Estimates for ideal, clean interfaces

| formula | theory | W_sep [J m-2] |
|---|---|---|
| rhombohedral Sb2TeSe2(0001)/tetragonal HfO2(100) | ML-estimated r2SCAN+rVV10 | 0.47 |